Within ML-DFT-r2SCAN, NiWCo6 intermetallic (space group P4/mmm, tetragonal) is found to have a maximum local moment m_max of 1.68 μ_B. the magnesium vanadium oxide Mg7VO8 (space group Fm-3m, cubic) was studied in ML-r²SCAN+U, where its maximum local moment m_max equals 2.22 μ_B. Gd3ZrSb3PdSe11 (space group P31m, trigonal) was studied in ML-r²SCAN+rVV10, where its maximum local moment m_max equals 7.1 μ_B. Within ML-r²SCAN+U, CuGeSiO5 (space group Pnma, orthorhombic) is found to have a maximum local moment m_max of 0.73 μ_B. Ti15CrC15H (space group R-3m, rhombohedral) was studied in ML-DFT-r2SCAN, where its maximum local moment m_max equals 1.90 μ_B. Within ML-DFT-r2SCAN, NaGdTaNbO7 (space group Imma, orthorhombic) is found to have a maximum local moment m_max of 7.0 μ_B. VNbO (space group P21/c) was studied in ML-DFT-r2SCAN, where its maximum local moment m_max equals 1.07 μ_B. Within ML-DFT-r2SCAN, Ce3Pt3Bi4 (space group I-43d) is found to have a maximum local moment m_max of 0.84 μ_B. Sr2CaSc8Nb2Os (space group C2/m, monoclinic) was studied in ML-DFT-r2SCAN, where its maximum local moment m_max equals 0.171 μ_B. Within ML-r²SCAN+rVV10, FeMoC2O4N2H8 (space group P21/c, monoclinic) is found to have a maximum local moment m_max of 3.43 μ_B. Within ML-DFT-r2SCAN, the dysprosium gadolinium gallium oxide DyGd7Ga8O24 (space group Cm, monoclinic) (remark: 4f moments left out) is found to have a maximum local moment m_max of 7.0 μ_B. the dysprosium gadolinium oxide DyGdO3 (space group P63cm, hexagonal) was studied in ML-DFT-r2SCAN (remark: 4f moments left out), where its maximum local moment m_max equals 7.0 μ_B.